Predictions of a model fitted to DFT for real and hypothetical materials (not first-principles results)

(Ga,Y)O_x-inserted amorphous SiO2/HfO2 (inserted cations: 50% Ga, 50% Y) | ML-r2SCAN meta-GGA (remark: a learned potential made the glass; this method failed a lab check; the HfO2 is largely crystalline) | ΔV_T: -0.17 V
(Sm,Y)O_x-inserted amorphous SiO2/HfO2 (inserted cations: 75% Sm, 25% Y) | ML-r2SCAN meta-GGA (remark: a learned potential made the glass; this method failed a lab check; the HfO2 is largely crystalline) | ΔV_T: -0.48 V
(Sc,Eu)O_x-inserted amorphous SiO2/HfO2 (inserted cations: 75% Sc, 25% Eu) | ML-r2SCAN meta-GGA (remark: a learned potential made the glass; this method failed a lab check; the HfO2 is largely crystalline) | ΔV_T: -0.19 V
amorphous SiO2/HfO2 with an oxide layer of 50% Ag and 50% Ce | ML-r2SCAN meta-GGA (remark: a learned potential made the glass; this method failed a lab check; the HfO2 is largely crystalline) | ΔV_T: -0.67 V
(Ag,V)O_x-inserted amorphous SiO2/HfO2 (inserted cations: 50% Ag, 50% V) | ML-r2SCAN meta-GGA (remark: a learned potential made the glass; this method failed a lab check; the HfO2 is largely crystalline) | ΔV_T: -0.62 V
amorphous SiO2/HfO2 with an oxide layer of 75% Zr and 25% Ge | ML-r2SCAN meta-GGA (remark: a learned potential made the glass; this method failed a lab check; the HfO2 is largely crystalline) | ΔV_T: -0.09 V
(Eu,Ge)O_x-inserted amorphous SiO2/HfO2 (inserted cations: 75% Eu, 25% Ge) | ML-r2SCAN meta-GGA (remark: a learned potential made the glass; this method failed a lab check; the HfO2 is largely crystalline) | ΔV_T: -0.36 V
(Nb,U)O_x-inserted amorphous SiO2/HfO2 (inserted cations: 75% Nb, 25% U) | ML-r2SCAN meta-GGA (remark: a learned potential made the glass; this method failed a lab check; the HfO2 is largely crystalline) | ΔV_T: -0.26 V